Crystal & Symmetry & Case & Theory & Remark & Result \\
\hline
NaIn₂PSe₂ & #119 & Cr_In defect, in the growth limit that most favours this defect & ML-r2SCAN+rVV10 with HSE06 band edges & further charges may be stable & ΔH_f (E_F = E_VBM + E_g/2) 1.50 eV \\
Ba₃Si₄ & #71 & - & ML-MS2 & - & E_f -0.45 eV atom⁻¹ \\
CuMgAtO₆ & #102 & - & ML-r2SCAN+U & - & effective mass of a hole (m*_h) 3.4 m0 \\
monoclinic Ta₂O₅ (100) grown on cubic PbTe (100) & - & - & ML-r2SCAN+rVV10 with HSE06 band edges & - & valence band step from PbTe to Ta₂O₅ -3.87 eV \\